- stack with a mixed oxide of terbium (50%) and tungsten (50%) between amorphous SiO2 and amorphous HfO2: ML-r2SCAN (remark: a learned potential made the glass; this method failed a lab check; the HfO2 is largely crystalline) ΔVth -0.229 V
- amorphous SiO2/HfO2 with an oxide layer of 50% Mg and 50% Sm, at 10.9×10¹⁴ cations/cm²: ML-r2SCAN (remark: a learned potential made the glass; this method failed a lab check; the HfO2 is largely crystalline) ΔVth -0.430 V